To the reader: each result here is what a machine-learned model estimates the named functional would give, not a calculation or measurement. Some random noise has been added.

The predicted binding energy (energy released when two neutral defects form a neutral pair) for a pair of adjacent defects in ZrSiO4 (I41/amd) comprising Li at a site normally held by Zr and Zn substituting for Si, using surrogate HSE06, is about 0.23 eV.
With exchange and correlation described by surrogate HSE06, the attachment energy (one extra neutral interstitial joining a neutral cluster, positive if bound) for a complex of one vacancy and four Al on adjoining lattice sites in silicon with interstitial Mo attached is 2.0 eV.
System: Mn at a site normally held by Si with N at an interstitial site as its nearest neighbour in silicon; functional: surrogate HSE06; neutral binding energy (referenced to the two isolated neutral defects, positive if pairing is favoured): about 1.84 eV.
Note that the surrogate HSE06 binding energy (neutral pair relative to its separate neutral parts, positive if bound) for rutile GeO2 with substitutional Cr on the Ge site sitting right next to a single Zn interstitial is about 2.8 eV.
For reference, the surrogate HSE06 neutral binding energy (referenced to the two isolated neutral defects, positive if pairing is favoured) for the first-neighbour pair formed by a single P atom replacing O and one Te atom in place of a host O atom in TiO2 (I41/amd) is 1.6 eV.
The segregation energy obtained with surrogate r2SCAN for substitutional Ge at the interface between Hf5Ge3 and Si(001) (remark: an idealized interface) is -0.23 eV.
For the Ni(111)-on-Hf-ended SrHfO3(010) (orthorhombic perovskite structure) interface carrying O at a dose of 1.0e15 cm^-2 (remark: not checked against measurements), the work of separation (relaxed separated slabs minus the joined interface, per unit area, with the impurity on its preferred side) expected from surrogate r2SCAN is 0.5 J/m².
